Estimates, from a fitted model

For each compound: ML-estimated energy of formation [eV/atom]; ML-estimated heat conductivity [W m⁻¹ K⁻¹]
SrNi = -0.04, 7.8
Zr2Si9Pd17 = -0.76, 8.1
Cs2NaNCl6 = -1.41, 0.53
In3Rb = -0.23, 1.24
NbLiN2 = -1.08, 7.6
Br2Nd = -2.00, 1.30
F4Se = -1.68, 1.28
NbAl1.49Cu0.51 = -0.45, 31.0